Surrogate-model predictions

- ZrRh3(110) on YFeO3(001): estimated r²SCAN+rVV10 (remark: this method failed a lab check: work of separation) work of separation W_sep 2.7 J m⁻²
- Ca2PI(10-14) on MgGeO3(11-1): estimated r²SCAN+rVV10 work of separation W_sep 1 J m⁻²
- P-3m1 SrMg2Sb2(0001) on Fd-3m C(111): estimated r²SCAN+rVV10 work of separation W_sep 2.1 J m⁻²
- I4/mcm Hf2Ge(112) on R-3m Ge4As2Te7(0001): estimated r²SCAN+rVV10 (remark: this method failed a lab check: work of separation) work of separation W_sep 2.1 J m⁻²
- Ru(0001) on Pd(100): estimated r²SCAN+rVV10 work of separation W_sep 4.5 J m⁻²
- YGe(010) on NaHoS2(0001): estimated r²SCAN+rVV10 (remark: this method failed a lab check: work of separation) work of separation W_sep 0.9 J m⁻²
- Nb2AlC(0001) on Ti8C5(0001): estimated r²SCAN+rVV10 work of separation W_sep 6 J m⁻²
- HfRu(110) on Xe(110): estimated r²SCAN+rVV10 (remark: this method failed a lab check: work of separation) work of separation W_sep 0.2 J m⁻²
- fcc Co(111) on PtAl(110): estimated r²SCAN+rVV10 work of separation W_sep 3.2 J m⁻²
- R-3m Bi(01-12) on Cmc21 Cs2S3(110): estimated r²SCAN+rVV10 (remark: this method failed a lab check: work of separation) work of separation W_sep 0.2 J m⁻²
- ZrRh3(111) on NaCl(110): estimated r²SCAN+rVV10 (remark: this method failed a lab check: work of separation) work of separation W_sep 0.8 J m⁻²
- Nb(110) in contact with AlN(11−20) (wurtzite type): estimated r²SCAN+rVV10 (remark: this method failed its lab check) work of separation W_sep 2.6 J m⁻²
- Pm-3m Pd3Sn(100) on Fm-3m SnTe(100): estimated r²SCAN+rVV10 (remark: this method failed a lab check: work of separation) work of separation W_sep 2.2 J m⁻²
- Pnma Ru2Si(010) on F-43m ThNiSn(110): estimated r²SCAN+rVV10 (remark: this method failed a lab check: work of separation) work of separation W_sep 3.2 J m⁻²
- Cu2GeTe3(101) on SrF2(111): estimated r²SCAN+rVV10 (remark: this method failed a lab check: work of separation) work of separation W_sep 0.3 J m⁻²
- Sc(0001) on W2B(101) (CuAl2 structure): estimated r²SCAN+rVV10 (remark: this method has passed no lab check, and failed one on pairs that react) work of separation W_sep 4.5 J m⁻²
- PtIn2(110) on TiO2(101) [I4_1/amd]: estimated r²SCAN+rVV10 (remark: this method failed a lab check: work of separation) work of separation W_sep 0.6 J m⁻²
- InTaO4(110) on HfSiO4(101): estimated r²SCAN+rVV10 work of separation W_sep 1.4 J m⁻²
- Cr(111) on RuO2(101): estimated r²SCAN+rVV10 work of separation W_sep 4.5 J m⁻²
- Fm-3m ZrC(100) on P63/mmc Be(10-10): estimated r²SCAN+rVV10 work of separation W_sep 2.5 J m⁻²
- Nb5B6(010) on MoSi2(110): estimated r²SCAN+rVV10 work of separation W_sep 4.4 J m⁻²
- TaN(10-10) [P-6m2] on PtAs2(110): estimated r²SCAN+rVV10 (remark: this method failed a lab check: work of separation) work of separation W_sep 1 J m⁻²
- La2GeI2(0001) on BaHBr(001): estimated r²SCAN+rVV10 work of separation W_sep 0.2 J m⁻²
- Pt(110) on TiAl(110): estimated r²SCAN+rVV10 work of separation W_sep 5.5 J m⁻²